Machine-learning estimates, not calculations

At the estimated HSE06 level, V_Si-mediated Mo_Si diffusion in 3C-silicon carbide (q=-2) shows a migration barrier of 4.32 eV.